Approximate values from a learned model for materials that may not exist (not simulated directly).

## GaP0.6875As0.3125/GaP0.125As0.875 heterojunction on GaAs(001)
ML-HSE06+SOC results
remark: this method failed a lab check
valence-band offset (GaAs0.3125P0.6875 minus GaAs0.875P0.125): -0.14 eV

## Al0.75In0.25N/Al0.6875In0.3125N heterojunction on ZnO(0001)
ML-HSE06+SOC results
remark: this method failed a lab check
valence-band offset (In0.25Al0.75N minus In0.3125Al0.6875N): -0.16 eV

## Cd0.0625Zn0.9375Se/In0.625Al0.375As0.75P0.25 heterojunction on ZnSe(001)
ML-HSE06+SOC results
remark: this method failed a lab check
valence-band offset (Zn0.9375Cd0.0625Se minus In0.625Al0.375As0.75P0.25): -0.79 eV

## Ga0.3125Al0.6875N/Al0.8125In0.1875N heterojunction on AlN(10−10)
ML-HSE06+SOC results
remark: this method failed a lab check
valence-band offset (Al0.6875Ga0.3125N minus In0.1875Al0.8125N): -0.28 eV